A fitted model's guesses for possibly hypothetical materials:

CdSn2O5 in Cmcm by ML-DFT (r2SCAN) (remark: without LO-TO splitting) → top zone-centre optical mode 735 cm⁻¹
ZrSn4O10 in P42/nnm by ML-DFT (r2SCAN) (remark: without LO-TO splitting) → top zone-centre optical mode 781 cm⁻¹